Formula	Functional	Remark	Valence-band offset (first layer minus the second layer) [eV]
GaAs/Al0.5Ga0.5As0.6875P0.3125 on GaAs0.75P0.25(110)	ML-HSE06+SOC	this method failed a lab check	0.49
Ge/Hg0.5625Mg0.4375S, pseudomorphic on GaAs(001)	ML-HSE06+SOC	this method failed a lab check	1.63
Al0.25Ga0.75N/Mg0.125Cd0.25Zn0.625O, pseudomorphic on GaN(0001)	ML-HSE06+SOC	this method failed a lab check	-0.26
In0.8125Ga0.1875P/AlAs, pseudomorphic on GaSb(001)	ML-HSE06+SOC	this method failed a lab check	0.02